Machine-learning estimates for known or invented materials (not simulated directly)

According to ML-r²SCAN, Ca2O(NbO4) (C2/c) has a formation energy of -3.01 eV/atom. At the ML-r²SCAN level, BAsO3 (P-1) shows a formation energy of -1.88 eV/atom. At the ML-r²SCAN+rVV10 level, KTlAu2Pt2 (P-3m1) shows a formation energy of -0.16 eV/atom. According to ML-r²SCAN, BaCaZn2S3 (C2/m) has a formation energy of -1.60 eV/atom. At the ML-r²SCAN level, Sm4Ti3O12 (R-3) shows a formation energy of -3.64 eV/atom. According to ML-r²SCAN, Ca3RhAs3 (R3) has a formation energy of -1.07 eV/atom. At the ML-r²SCAN+rVV10 level, CuHgZnAlTe4 (P1) shows a formation energy of -0.36 eV/atom. At the ML-r²SCAN level, ZrNi3GeMoIr3 (P-3m1) shows a formation energy of -0.36 eV/atom. According to ML-r²SCAN, FrTiF5 (Imma) has a formation energy of -3.59 eV/atom. According to ML-r²SCAN, ordered Ga1.125In0.875O3 (R3) has a formation energy of -1.94 eV/atom. At the ML-r²SCAN level, ZnNiSnGe (P-1) shows a formation energy of -0.06 eV/atom. According to ML-r²SCAN, MgIn17Si (C2/m) has a formation energy of 0.05 eV/atom. According to ML-r²SCAN+rVV10, Rb4B4Se3S9 (P2/m) has a formation energy of -0.81 eV/atom. At the ML-r²SCAN level, yttrium orthoscandate (C2/c) shows a formation energy of -3.82 eV/atom. According to ML-r²SCAN+rVV10, La5RhBi2 (Pnma) has a formation energy of -0.92 eV/atom. At the ML-r²SCAN+U level, TlVW2O8 (P-3m1) shows a formation energy of -2.11 eV/atom.